ML-r2SCAN predicts that rhombohedral Mn5FeBi6 (R-3) has a predicted band gap of 0.0 eV.
ML-r2SCAN predicts that tetragonal Cu4TiS5 (I4) has a predicted band gap of 0.0 eV.